Values estimated by a neural network for real and hypothetical materials (not calculations).

- NpPoSb2S [Pm-3m]: ML-r²SCAN+rVV10 ε2^inter(5 eV) 7.35
- Ca8Zn8Ir35Au2 [I4_1/amd]: ML-r2SCAN meta-GGA ε2^inter(5 eV) 6.38
- Mg5PdMn4 [P4/mmm]: ML-r2SCAN meta-GGA ε2^inter(5 eV) 4.38
- GaAu3Sn3 [Pmmn]: ML-r2SCAN meta-GGA ε2^inter(5 eV) 3.99
- Re3O [P-6m2]: ML-r2SCAN meta-GGA ε2^inter(5 eV) 16.3
- VNiTe2 [Pmna]: ML-r²SCAN+rVV10 ε2^inter(5 eV) 7.60
- LaV2Zn11Pd6 [R-3m]: ML-r2SCAN meta-GGA ε2^inter(5 eV) 6.38
- La4GeBi2 [I-42d]: ML-r²SCAN+rVV10 ε2^inter(5 eV) 9.3
- Ag2GeSnTe4 [Fmm2]: ML-r²SCAN+rVV10 ε2^inter(5 eV) 8.6
- Mg3TiNiRu [P4/mmm]: ML-r2SCAN meta-GGA ε2^inter(5 eV) 6.02
- EuMg2Ge [F-43m]: ML-r2SCAN meta-GGA ε2^inter(5 eV) 5.08
- MgPdAg [Cm]: ML-r2SCAN meta-GGA ε2^inter(5 eV) 4.07
- PdZnAl [I4mm]: ML-r2SCAN meta-GGA ε2^inter(5 eV) 7.31
- Zr3Ni [P4/mmm]: ML-r2SCAN meta-GGA ε2^inter(5 eV) 9.8
- La2RuPdAl4 [Amm2]: ML-r2SCAN meta-GGA ε2^inter(5 eV) 7.64
- Y8Si3GeAu4 [P2_1/m]: ML-r2SCAN meta-GGA ε2^inter(5 eV) 7.87